ML estimates for known or invented materials:

When HfTiPd4Zn2 (I4mm) is calculated with ML-r2SCAN, the interband ε2 at 2 eV is 16.3.

When monoclinic Mo3 Nb9 O3 Ru5 Ti1 (P2_1/m) is calculated with ML-r2SCAN+rVV10, the volume per atom is 14.5 A^3/atom.

We ran ML-r2SCAN+rVV10 on a neutral magnesium monovacancy in monoclinic Mg1 Sb2 Sn2 (C2) (Mg-rich) and found that its change in net magnetisation is 0.00 μ_B.

We ran ML-r2SCAN on trigonal Mo1 Si1 Sr1 (P3_212) and found that its visible light transmittance of a 10 nm film is 28.6 %.

When monoclinic BaZnP2O7 (barium zinc pyrophosphate) (P2_1/c) is calculated with ML-r2SCAN, the mdh* is 11.5 mₑ.

We ran ML-r2SCAN with spin–orbit coupling on monoclinic Al3 Ca1 La1 O7 (P2_1) and found that its spin-splitting energy ΔE (CB) is 0.0 meV.

When TeS (P42/m) is calculated with ML-r2SCAN, the electron polaron mass is 0.58 mₑ.

When rhombohedral In1 Nb1 O6 Zn2 (R3) is calculated with ML-r2SCAN, the highest longitudinal piezoelectric constant e is 2.07 C m⁻².

When orthorhombic Cd2 In4 Mg2 S1 Se11 (Imma) is calculated with ML-r2SCAN+rVV10, the F_vib including zero-point energy at 50 K is 25.2 meV/atom.

When LaMg2PtSn (I4mm) is calculated with ML-r2SCAN, the LSPR quality factor −ε′/ε″ (λ = 633 nm) is 0.27.

We ran ML-r2SCAN+rVV10 on monoclinic Br4 Hg1 Ru2 Sn1 (C2/m) and found that its crystal density is 6.59 g/cm³.

When orthorhombic La2 S1 Te2 (Ibam) is calculated with ML-r2SCAN+rVV10, the electron density-of-states effective mass is 0.44 mₑ.

We ran ML-r2SCAN on monoclinic Au2 Ca2 Co1 Ge2 Ir1 Sr5 (C2) and found that its elastic modulus c66 is 19.5 GPa.

We ran ML-r2SCAN+rVV10 on 44.9Sc2O3·47.8GeO2·7.2MgO glass (remark: a learned potential made the glass) and found that its bond length (mean) is 2.026 Å.

We ran ML-r2SCAN on Ni2Mg7O9 (P-1) (at 300 K) and found that its frequency at 50% cumulative lattice thermal conductivity is 96 cm⁻¹.

When a (211) slab of orthorhombic C4 N4 Na2 Pt1 (Imma) (from the bulk band edges) is calculated with ML-HSE06, the conduction band minimum below the vacuum level is 3.56 eV.

When orthorhombic Pt1 Sn1 Te1 (Pca2_1) is calculated with ML-r2SCAN, the elastic modulus c13 is 58 GPa.

When LaSc9Al2 (I41/amd) is calculated with ML-r2SCAN, the first (lowest) plasmon energy is 12.9 eV.

We ran ML-r2SCAN+rVV10 on the (010) surface of Cs2TeSe2 (Cmc21) and found that its occupied surface-state level above the bulk VBM is 0.266 eV.

When triclinic C24H20N4O4 (P-1) is calculated with ML-r2SCAN+rVV10, the E(VB) − E(VB−1) is 0.058 eV.

We ran ML-r2SCAN on monoclinic Ag6 Fe1 Hf3 O15 Sc3 (C2) and found that its Fröhlich α (holes) is 2.84.

When orthorhombic Mg2 Pd1 Sc1 (Cmcm) is calculated with ML-r2SCAN, the smallest intraband plasma frequency is 3.40 eV.

When tetragonal Bi1 O4 Sr3 (I4/mmm) is calculated with ML-r2SCAN, the elastic modulus (E) is 115 GPa.

When Mg4Ag3Zn (P63/m) is calculated with ML-r2SCAN, the interband ε2 at 1.25 eV is 21.4.